Surrogate-model predictions

Within surrogate DFT (r2SCAN), Au migration by the interstitial mechanism in TiO2 (space group P42/mnm) (rutile, charge -1) is found to have a migration barrier of 1.08 eV.